| formula | space group | case | theory | remark | result |
|---|---|---|---|---|---|
| MgVO3 | Cmcm | - | ML-r²SCAN+U | - | compression modulus 121 GPa |
| Mg2Bi2O5 | P2_1/c, #14 | (Mg_Bi + Bi_Mg) defect complex, charge: 0 | ML-DFT (r2SCAN) | - | formation energy of a pair of neighbouring anti-site defects 1.53 eV |
| InAs/Hg0.0625Mg0.9375S0.6875Te0.3125 heterostructure grown on InP(001) | - | - | ML-HSE06 with spin–orbit coupling | this method failed a lab check | barrier height for electrons going from InAs to Hg0.0625Mg0.9375S0.6875Te0.3125 1.14 eV |
| MnRu2Rh9 | P-1, #2 | - | ML-DFT (r2SCAN) | - | bare plasma frequency ω_pl 3.87 eV |
| K2Zn(H2P2O7)2·2H2O | P-1, #2 | point defect Al(Zn) | ML-hybrid DFT (HSE06) | further charges may be stable | (+/0) donor level above the valence band 6.20 eV |
| crystalline MoBeN2 electrode on a-HfSiO4 | - | - | ML-DFT (r2SCAN) | a learned potential made the glass | unrelaxed work of separation 1.62 J m⁻² |
| LiSr4BiTe3 | P2_1, #4 | - | ML-r²SCAN+rVV10 | - | CBM effective mass 0.44 mₑ |
| NaRa4Sb3O12 | Im-3m, #229 | - | ML-hybrid DFT (HSE06) | - | predicted band gap 3.37 eV |
| Na2YI6 | R-3, #148 | - | ML-hybrid DFT (HSE06) | - | predicted band gap 0.10 eV |
| Ti3Mn2Si10 | R3, #146 | (0001) slab | ML-RPBE | - | RPBE ΔE_ads(*O) -0.92 eV |
| CoMnP2O7 | P1, #1 | - | ML-r²SCAN+U and HSE06 | - | static k value 9.5 |
| CaGeS2 | P2_1/c, #14 | - | ML-DFT (r2SCAN) | - | hole effective mass m_h* 0.50 mₑ |
| Ca4Pd2N | I4/mmm, #139 | - | ML-DFT (r2SCAN) | - | rigidity modulus 27.7 GPa |
| ScVO4 | I4_1/a, #88 | point defect Hf(Sc) | ML-hybrid DFT (HSE06) | further charges may be stable | (+/0) donor level above the valence band 3.08 eV |
| SiSe2 | Ibam, #72 | point defect Cl(Se) | ML-DD-RSH-CAM | further charges may be stable | (+/0) donor level above the valence band 1.98 eV |
| Mg2Au2Al | P4/mbm | - | ML-r²SCAN+rVV10 | - | rigidity modulus 32.5 GPa |
| Cs2Al3SiBi3Mo3O24 | P-1, #2 | - | ML-DFT (r2SCAN) | - | hole effective mass m_h* 10.7 mₑ |
| MgTa4Si6 | P-1, #2 | - | ML-DFT (r2SCAN) | without LO-TO splitting | maximum zone-center phonon frequency (no LO-TO splitting) 453 cm⁻¹ |
| Hf3Ti3Ga2 | Immm | - | ML-DFT (r2SCAN) | - | bare plasma frequency ω_pl 2.53 eV |
| Ag with Tl in solid solution (750 K) | - | - | ML-DFT (r2SCAN) | - | intergranular segregation free energy -0.23 eV |
| Zn0.5Cd0.5Se/In0.4375Al0.5625As heterostructure grown on InAs(110) | - | - | ML-HSE06 with spin–orbit coupling | this method failed a lab check | barrier height for holes going from Zn0.5Cd0.5Se to In0.4375Al0.5625As -0.64 eV |
| LiSc2Os2F15 | P6_322, #182 | - | ML-r²SCAN+U | - | compression modulus 45.0 GPa |
| C9H11N3O2S | Cc | - | ML-r²SCAN+rVV10 | - | CBM effective mass 6.7 mₑ |